These calculated values have been blurred a little, so none is exact

approximate HSE06 run on monoclinic HfO2, nearest-neighbour pair of Y at a site normally held by Hf and F at a site normally held by O finished: binding energy associated with F_O(+1) + Y_Hf(0) → F_O–Y_Hf(+1) = 0.17 eV